Formula & Symmetry & Method & Result \\
\hline
Ho2ScAl5O12 & Imma & ML-r2SCAN, quasi-harmonic to first order & mean linear thermal expansion at 300 K by r2SCAN 6.5 10⁻⁶/K \\
Ca2Ag2Ge & C2/c & ML-r2SCAN, quasi-harmonic to first order & mean linear thermal expansion at 300 K by r2SCAN 17.6 10⁻⁶/K \\
VAs & Cmcm & ML-r²SCAN & mean linear thermal expansion at 300 K 10.7 ppm/K \\
Be4CdSe5 & Cmc21 & ML-r2SCAN, quasi-harmonic to first order & mean linear thermal expansion at 300 K by r2SCAN 8.1 10⁻⁶/K \\
Mg3Zr2Ga18 & Fd-3m & ML-r²SCAN & mean linear thermal expansion at 300 K 19.1 ppm/K \\
HfZrZnPd & Pmma & ML-r2SCAN, quasi-harmonic to first order & mean linear thermal expansion at 300 K by r2SCAN 10.4 10⁻⁶/K \\
Mn3N & Pnma & ML-r²SCAN & mean linear thermal expansion at 300 K 13.8 ppm/K \\
YScSb4Ru2W2 & I4/mmm & ML-r2SCAN, quasi-harmonic to first order & mean linear thermal expansion at 300 K by r2SCAN 9.3 10⁻⁶/K \\